Machine-learning estimates, not calculations

tetragonal FePt(101)/orthorhombic Y<sub>3</sub>GaO<sub>6</sub>(110) interface; ML-predicted r2SCAN+rVV10 (remark: this method failed a lab check: work of separation); work of separation: 0.96 J/m²
TiN(001)/NiGe(011); ML-predicted r2SCAN+rVV10 (remark: this method has passed no lab check, and failed one on pairs that react); work of separation: 1.47 J/m²
Fm-3m LaBi(100) on P4/mmm PdHg(101); ML-predicted r2SCAN+rVV10; work of separation: 1.38 J/m²
B2 TiRe(110)/cubic InAs(100) interface; ML-predicted r2SCAN+rVV10 (remark: this method failed a lab check: work of separation); work of separation: 3.17 J/m²
tetragonal CoGa<sub>3</sub>(001)/B1 NaI(100) interface; ML-predicted r2SCAN+rVV10 (remark: this method failed a lab check: work of separation); work of separation: 0.59 J/m²
Rh(111)/NiSi<sub>2</sub>(110); ML-predicted r2SCAN+rVV10 (remark: this method has passed no lab check, and failed one on pairs that react); work of separation: 4.55 J/m²
P6/mmm YCu5(0001) on P42/nmc ZrO2(001); ML-predicted r2SCAN+rVV10 (remark: this method failed a lab check: work of separation); work of separation: 1.56 J/m²
orthorhombic Cu<sub>2</sub>GeTe<sub>3</sub>(101)/fcc Rh(111) interface; ML-predicted r2SCAN+rVV10; work of separation: 2.45 J/m²
orthorhombic Pd<sub>3</sub>Te<sub>2</sub>(110)/α-W(111) interface; ML-predicted r2SCAN+rVV10; work of separation: 3.85 J/m²
P21/c MoO2(100) on P42/mbc SeO2(100); ML-predicted r2SCAN+rVV10 (remark: this method failed a lab check: work of separation); work of separation: 1.05 J/m²
tetragonal CuAlSe<sub>2</sub>(110)/cubic PbTe(110) interface; ML-predicted r2SCAN+rVV10; work of separation: 0.49 J/m²
rhombohedral As(0001)/β-FeSi<sub>2</sub>(110) interface; ML-predicted r2SCAN+rVV10 (remark: this method failed a lab check: work of separation); work of separation: 1.13 J/m²
cubic antiperovskite K<sub>3</sub>AuO(110)/rhombohedral Ca<sub>2</sub>AsI(10-14) interface; ML-predicted r2SCAN+rVV10; work of separation: 0.53 J/m²
tetragonal Nb<sub>4</sub>O<sub>5</sub>(100)/trigonal Ho<sub>2</sub>O<sub>2</sub>Se(0001) interface; ML-predicted r2SCAN+rVV10 (remark: this method failed a lab check: work of separation); work of separation: 2.32 J/m²
1T-PtTe<sub>2</sub>(0001)/cubic Li<sub>2</sub>S(111) interface; ML-predicted r2SCAN+rVV10 (remark: this method failed a lab check: work of separation); work of separation: 0.4 J/m²
tetragonal ZrSiSe(001)/brownmillerite-type Ca<sub>2</sub>Al<sub>2</sub>O<sub>5</sub>(110) interface; ML-predicted r2SCAN+rVV10 (remark: this method failed a lab check: work of separation); work of separation: 0.6 J/m²
R-3m CsICl2(01-12) on R-3m B6P(01-12); ML-predicted r2SCAN+rVV10; work of separation: 1.84 J/m²
Pm-3m NbO(100) on C2/m Y2Si2O7(110); ML-predicted r2SCAN+rVV10 (remark: this method failed a lab check: work of separation); work of separation: 1.51 J/m²
tetragonal HfSiS(001)/trigonal BaMg<sub>2</sub>As<sub>2</sub>(10-11) interface; ML-predicted r2SCAN+rVV10 (remark: this method failed a lab check: work of separation); work of separation: 0.47 J/m²
bcc Cs(111)/rock-salt MgO(100) interface; ML-predicted r2SCAN+rVV10 (remark: this method failed a lab check: work of separation); work of separation: 0.22 J/m²
tetragonal InGaP<sub>2</sub>(100) [zincblende (110)]/orthorhombic LaGaO<sub>3</sub>(001) interface; ML-predicted r2SCAN+rVV10; work of separation: 1.42 J/m²
rhombohedral KErTe<sub>2</sub>(10-14)/perovskite YScO<sub>3</sub>(100) interface; ML-predicted r2SCAN+rVV10; work of separation: 0.88 J/m²
Pnma Co2Si(001) on Fm-3m CrN(100); ML-predicted r2SCAN+rVV10 (remark: this method failed a lab check: work of separation); work of separation: 2.06 J/m²
tetragonal Ir<sub>3</sub>Si(101)/hcp Tl(0001) interface; ML-predicted r2SCAN+rVV10; work of separation: 2.18 J/m²
P-3m1 Nd2O2S(0001) on R-3m Ge4As2Te7(0001); ML-predicted r2SCAN+rVV10; work of separation: 0.54 J/m²
cubic K<sub>2</sub>O(110)/cubic RbAu(110) interface; ML-predicted r2SCAN+rVV10; work of separation: 0.46 J/m²
cubic Laves phase HfMo<sub>2</sub>(100)/rhombohedral LaCuO<sub>3</sub>(10-14) interface; ML-predicted r2SCAN+rVV10; work of separation: 5.63 J/m²
R-3m Sb2Te3(0001) on Pnnm RuP2(001); ML-predicted r2SCAN+rVV10; work of separation: 1.02 J/m²
cubic MgAu(110)/orthorhombic LaYO<sub>3</sub>(001) interface; ML-predicted r2SCAN+rVV10 (remark: this method failed a lab check: work of separation); work of separation: 1.12 J/m²
fcc Pt(110)/C15 YRh<sub>2</sub>(100) interface; ML-predicted r2SCAN+rVV10; work of separation: 5.01 J/m²
hexagonal WN(10-10)/cubic CoSi<sub>2</sub>(110) interface; ML-predicted r2SCAN+rVV10; work of separation: 2.01 J/m²
Td-WTe<sub>2</sub>(001)/cubic NbO(100) interface; ML-predicted r2SCAN+rVV10; work of separation: 1.41 J/m²